ML estimates:

Formula & Symmetry & Functional & Remark & top zone-centre optical mode [cm^-1] \\
\hline
Zn2InReO6 & P21/c & ML-r²SCAN & without LO-TO splitting & 777 \\